Rough figures, taken from calculations and perturbed at random

We ran approximate HSE06 on Ba occupying one Hf site directly beside W occupying one Hf site in baddeleyite-type HfO2 and found that its binding energy (positive if they attract) (Ba_Hf(-2) + W_Hf(+1) → Ba_Hf–W_Hf(-1)) is 0.68 eV.

When Fe substituting for Ga in wurtzite GaN is calculated with approximate HSE06, the thermodynamic charge transition level (0/-1) from the valence band is 2.97 eV.